Properties predicted by machine learning for possibly hypothetical materials (not simulated directly).

formula; functional; remark; W_sep [J/m^2]
film of PdCoO2 (01-15) [R-3m] on CsS (101) [Immm], fit 3; ML-r2SCAN+rVV10; this method failed a lab check; 1.12
film of TaC (100) [Fm-3m] on CaCl2 (010) [Pnnm]; ML-r2SCAN+rVV10; this method failed a lab check; 0.48
film of InSe (0001) [P63/mmc] on Cu (111) [Fm-3m]; ML-r2SCAN+rVV10; this method failed a lab check; 0.88
film of CoSi (100) [P213] on Ba2PbO4 (001) [I4/mmm]; ML-r2SCAN+rVV10; this method failed a lab check; 1.62
film of SrCO3 (101) [Pnma] on HfZrO4 (001) [P21] [ferroelectric hafnia (100)]; ML-r2SCAN+rVV10; this method failed a lab check; 1.02
I4/mmm ZrH2(101) on Fm-3m Cu(100); ML-r2SCAN+rVV10; this method failed a lab check; 2.55
film of ZrSi2 (010) [Cmcm] on TiN (100) [Fm-3m]; ML-r2SCAN+rVV10; this method failed a lab check; 2.03
Cmcm CaAg(010) on Pmc21 AlGaN2(100) [wurtzite (11-20)]; ML-r2SCAN+rVV10; this method failed a lab check; 1.65
film of KHgF3 (110) [Pm-3m] on OsSb2 (110) [Pnnm]; ML-r2SCAN+rVV10; this method failed a lab check; 1.25
film of Hf3Si2 (100) [P4/mbm] on InGaN2 (100) [Pmc21] [wurtzite (11-20)], fit 3; ML-r2SCAN+rVV10; this method failed a lab check; 3.20
film of NaBr (110) [Fm-3m] on BN (0001) [P63/mmc]; ML-r2SCAN+rVV10; this method failed a lab check; 0.22
film of Au (111) [Fm-3m] on CuBS2 (101) [I-42d]; ML-r2SCAN+rVV10; this method failed a lab check; 1.24
Pm-3n Nb3Au(100) on I-43m Ca4Al6O13(100); ML-r2SCAN+rVV10; this method failed a lab check; 1.63
film of ZrW2 (100) [Fd-3m] on BaSe3 (100) [P-421m]; ML-r2SCAN+rVV10; this method failed a lab check; 3.93
film of CeO2 (111) [Fm-3m] on SrAgP (10-10) [P63/mmc]; ML-r2SCAN+rVV10; this method failed a lab check; 0.71
film of Ir (111) [Fm-3m] on BaZrO3 (100) [Pm-3m]; ML-r2SCAN+rVV10; this method failed a lab check; 1.61